ML estimates for known or invented materials.

ML-r2SCAN+rVV10 run on SiCu₂ (C2/m) finished: volume-normalised absorption cross-section of a small spherical particle in water over 400–700 nm = 13.9 μm²/μm³
ML-DFT-r2SCAN run on In₃Ga₃Pt₂Au₂ (F-43m) finished: volume-normalised absorption cross-section of a small spherical particle in water over 400–700 nm = 16.3 μm²/μm³
ML-DFT-r2SCAN run on Hf₂Ir₄AlSi₃ (P31m) finished: volume-normalised absorption cross-section of a small spherical particle in water over 400–700 nm = 10.7 μm²/μm³
ML-DFT-r2SCAN run on Ca3Mg5Ag (P-62m) finished: volume-normalised absorption cross-section of a small spherical particle in water over 400–700 nm = 29.8 μm²/μm³
ML-DFT-r2SCAN run on YGe₈Ag₂ (C2/m) finished: volume-normalised absorption cross-section of a small spherical particle in water over 400–700 nm = 10.4 μm²/μm³
ML-DFT-r2SCAN run on CaPdGa (Amm2) finished: volume-normalised absorption cross-section of a small spherical particle in water over 400–700 nm = 26.3 μm²/μm³
ML-DFT-r2SCAN run on Ag₂Zn₃ (I4/mmm) finished: volume-normalised absorption cross-section of a small spherical particle in water over 400–700 nm = 13.1 μm²/μm³
ML-DFT-r2SCAN run on BaIr2Si2 (Cmcm) finished: volume-normalised absorption cross-section of a small spherical particle in water over 400–700 nm = 15.5 μm²/μm³
ML-DFT-r2SCAN run on La₂SnC (R-3m) finished: volume-normalised absorption cross-section of a small spherical particle in water over 400–700 nm = 18.4 μm²/μm³
ML-DFT-r2SCAN run on Mn3AlN (Pm-3m) finished: volume-normalised absorption cross-section of a small spherical particle in water over 400–700 nm = 16.2 μm²/μm³
ML-DFT-r2SCAN run on Sr2Zn2Ag8Sn2Ge3P3 (Pmm2) finished: volume-normalised absorption cross-section of a small spherical particle in water over 400–700 nm = 13.8 μm²/μm³
ML-DFT-r2SCAN run on Y₂InPd₄Au₈ (I-4m2) finished: volume-normalised absorption cross-section of a small spherical particle in water over 400–700 nm = 18.6 μm²/μm³
ML-DFT-r2SCAN run on Ru₂Ta₃O₁₀ (P4₂/mnm) finished: volume-normalised absorption cross-section of a small spherical particle in water over 400–700 nm = 5.21 μm²/μm³
ML-DFT-r2SCAN run on Lu₄V₃ (I-43d) finished: volume-normalised absorption cross-section of a small spherical particle in water over 400–700 nm = 15.3 μm²/μm³
ML-DFT-r2SCAN run on LaZnSn (P6₃/mmc) finished: volume-normalised absorption cross-section of a small spherical particle in water over 400–700 nm = 13.4 μm²/μm³
ML-DFT-r2SCAN run on BaMgLa2Ga (I-4m2) finished: volume-normalised absorption cross-section of a small spherical particle in water over 400–700 nm = 20.6 μm²/μm³